Surrogate-model predictions

We ran ML-predicted r²SCAN+rVV10 on R-3m Y2C(0001) on Fm-3m LiCl(100) (remark: this method failed a lab check: work of separation) and found that its separation work is 0.3 J m⁻². When a RuAl (110)/V-ended V2AlC (0001) (211 MAX structure) stack is calculated with ML-predicted r²SCAN+rVV10 (remark: this method has passed no lab check, and failed one on pairs that react), the ideal work of separation (W_sep) is 5.2 J m⁻². We ran ML-predicted r²SCAN+rVV10 on Cmcm Pd3Te2(010) on Fm-3m TiN(100) and found that its separation work is 1.6 J m⁻². We ran ML-predicted r²SCAN+rVV10 on P6/mmm MgB2(10-11) on Fm-3m Ca(100) and found that its separation work is 1.8 J m⁻². We ran ML-predicted r²SCAN+rVV10 on Fd-3m PrPt2(110) on P42/mnm MgF2(100) (remark: this method failed a lab check: work of separation) and found that its separation work is 1 J m⁻². When a hexagonal Zr5Al3C (10-10)/monoclinic Nb2Se3 (10-1) junction is calculated with ML-predicted r²SCAN+rVV10, the separation work is 1.5 J m⁻². When Cmcm Nb2B3(010) on P42/m PdS(110) is calculated with ML-predicted r²SCAN+rVV10 (remark: this method failed a lab check: work of separation), the separation work is 2.8 J m⁻². We ran ML-predicted r²SCAN+rVV10 on In(101) on CeO2(110) (fluorite structure) (remark: this method failed a lab check: a work of adhesion's change between two substrates) and found that its ideal work of separation (W_sep) is 1.3 J m⁻². When a Pt (111)/SrVO3 (110) (cubic perovskite structure) stack is calculated with ML-predicted r²SCAN+rVV10 (remark: this method has passed no lab check, and failed one on pairs that react), the ideal work of separation (W_sep) is 1.3 J m⁻². We ran ML-predicted r²SCAN+rVV10 on a tetragonal ZrH2 (101)/antiperovskite Ti3AlC (111) junction and found that its separation work is 3.3 J m⁻². We ran ML-predicted r²SCAN+rVV10 on Fd-3m Ge(100) on C2/m PaOBr3(10-1) and found that its separation work is 0.3 J m⁻². We ran ML-predicted r²SCAN+rVV10 on a B2 LiTl (110)/hexagonal NbAu2 (10-10) junction and found that its separation work is 2.6 J m⁻². When a cubic GeTe (111)/trigonal SnS2 (0001) junction is calculated with ML-predicted r²SCAN+rVV10, the separation work is 0.3 J m⁻². When an orthorhombic IrGe (001)/tetragonal TiSb2 (101) junction is calculated with ML-predicted r²SCAN+rVV10, the separation work is 2 J m⁻². We ran ML-predicted r²SCAN+rVV10 on a cubic TbHg (100)/tetragonal Mo2B (101) junction and found that its separation work is 3.8 J m⁻². We ran ML-predicted r²SCAN+rVV10 on P63/mmc Re(0001) on P6/mmm LaGa2(0001) and found that its separation work is 3.7 J m⁻².